# Machine-learning estimates for materials that may not exist (not first-principles results)

Crystal; Method; Remark; Work of separation (WoS) [J m-2]
Pd (111) deposited on Ti₂N (111); ML-r²SCAN+rVV10; this method failed a lab check; 3.96
CuPd (110) deposited on ZnGa₂O₄ (001); ML-r²SCAN+rVV10; this method failed a lab check; 1.34
CoAl (110) deposited on WC-terminated W₂C (110); ML-r²SCAN+rVV10; this method failed a lab check; 3.96
TiAl(101) on Nb2C(01−11) (anti-CdI2 structure); ML-r²SCAN+rVV10; this method failed a lab check; 3.68
Cu(001) on Ti2N(110) (anti-rutile structure); ML-r²SCAN+rVV10; this method failed a lab check; 3.17
Fe (110) deposited on Nb-terminated NbB₂ (0001); ML-r²SCAN+rVV10; this method failed a lab check; 5.21
Fe (110) deposited on Ti-terminated Ti₅Si₃ (0001); ML-r²SCAN+rVV10; this method failed a lab check; 3.66
Sr (001) deposited on Hf-terminated SrHfO₃ (010); ML-r²SCAN+rVV10; this method failed a lab check; 1.44
Pd (111) deposited on Mo₂C (101); ML-r²SCAN+rVV10; this method failed a lab check; 3.98
In(101) on B-ended TiB2(0001) (aluminium diboride structure); ML-r²SCAN+rVV10; this method failed a lab check; 2.42
Ni(001) on Mo-ended SrMoO3(001) (cubic perovskite structure); ML-r²SCAN+rVV10; this method failed a lab check; 2.63
Zr (0001) deposited on TaN-terminated ε-TaN-type TaN (0001); ML-r²SCAN+rVV10; this method failed a lab check; 5.07
Bi (0001) deposited on PbWO₄ (101); ML-r²SCAN+rVV10; this method failed a lab check; 0.27
Ca (001) deposited on MoO₂ (100); ML-r²SCAN+rVV10; this method failed a lab check; 2.44
Ag (111) deposited on Mg-terminated MgB₂ (0001); ML-r²SCAN+rVV10; this method failed a lab check; 2.23
Ba(110) on Ta2C(01−12) (anti-CdI2 structure); ML-r²SCAN+rVV10; this method failed a lab check; 1.83
Au(111) on TaSi2(10−11) (C40 structure); ML-r²SCAN+rVV10; this method failed a lab check; 2.67
Nb (110) deposited on ReO₃ (110); ML-r²SCAN+rVV10; this method failed a lab check; 3.99
CuPd (110) deposited on Al-terminated V₂AlC (0001); ML-r²SCAN+rVV10; this method failed a lab check; 3.98
Ru (0001) deposited on TiO2-terminated SrTiO₃ (001); ML-r²SCAN+rVV10; this method failed a lab check; 1.83
Cr (110) deposited on Sr-terminated SrSnO₃ (010); ML-r²SCAN+rVV10; this method failed a lab check; 1.22
Pd (001) deposited on TiO2-terminated SrTiO₃ (001); ML-r²SCAN+rVV10; this method failed a lab check; 1.48
W(110) on MoSi2(001) (molybdenum disilicide structure); ML-r²SCAN+rVV10; this method failed a lab check; 4.87
In(101) on YSi(111) (CrB structure); ML-r²SCAN+rVV10; this method failed a lab check; 1.45
Pd (111) deposited on OsB₂ (110); ML-r²SCAN+rVV10; this method failed a lab check; 4.07
Pd (111) deposited on LaB₆ (111); ML-r²SCAN+rVV10; this method failed a lab check; 3.05
Bi(0001) on SnO2(101) (rutile structure); ML-r²SCAN+rVV10; this method failed a lab check; 0.67
Sn (100) deposited on B-terminated VB₂ (0001); ML-r²SCAN+rVV10; this method failed a lab check; 1.72
CoAl(110) on V-ended SrVO3(001) (cubic perovskite structure); ML-r²SCAN+rVV10; this method failed a lab check; 1.89
CuAu (101) deposited on VN (001); ML-r²SCAN+rVV10; this method failed a lab check; 1.63
CuZn(110) on Ti-ended TiB2(0001) (aluminium diboride structure); ML-r²SCAN+rVV10; this method failed a lab check; 4.19
Pb (111) deposited on N-terminated Ti₃AlN (111); ML-r²SCAN+rVV10; this method failed a lab check; 1.33